Machine-learning estimates for real and hypothetical materials (not calculations):

Cs3KNa2Au6 (No. 71) by ML-r²SCAN -> volume 32.9 Å^3/atom
KBr(100) on top of CuInSe2(101) by ML-r2SCAN+rVV10 -> interface dipole barrier -1.07 eV
YTaCuGe2 (No. 119) by ML-r²SCAN -> universal anisotropy index (5G_V/G_R + K_V/K_R − 6) 0.63
CeCrNi2BiO8 (No. 129) by ML-r²SCAN -> absolute value of the spin polarization at E_F 65.3 %
Al4SiTe4Rh2Se6 (No. 2) by ML-r2SCAN with spin–orbit coupling -> electronic band gap at the r2SCAN+SOC level 0.86 eV
melt-quenched amorphous Ta50Ca23Zr17Ti10 (at.%) by ML-r²SCAN (remark: a learned potential made the glass) -> mean coordination number 12.2
LaSmO3 (No. 164) by ML-r²SCAN -> total infrared absorption intensity 4409 km/mol
CaAg9Sn6As3 (No. 26) by ML-r²SCAN -> Poisson's ratio 0.371
Hf5Ga3Cu4Rh8 (No. 65) by ML-r²SCAN -> position of the lowest plasmon resonance 14.0 eV
Sr4Si3O10 (No. 42) by ML-r2SCAN shifted to the HSE06 gap -> real part of the refractive index for E ∥ c at 589 nm 1.68
BaGe2 (No. 62) by ML-r2SCAN with spin–orbit coupling -> conduction-electron spin splitting 0.0 meV
junction between Hg0.6875Cd0.3125S and InP on InP(110) by ML-HSE06 with spin–orbit coupling -> predicted bandgap of Hg0.6875Cd0.3125S 0.81 eV
K2O (No. 136) by ML-r2SCAN with spin–orbit coupling -> conduction-electron spin splitting 0.0 meV
Ca4As2Te (I-42d) by ML-r2SCAN+rVV10 and r2SCAN -> largest longitudinal piezoelectric modulus d 6.7 pC/N
Sr8Ga2Ge (No. 12) by ML-r²SCAN -> ρλ product along the best axis 58.2 ×10⁻¹⁶ Ω m²
GaPaF6 (No. 146) by ML-r2SCAN+rVV10 -> formation energy per atom including spin-orbit coupling -3.44 eV per atom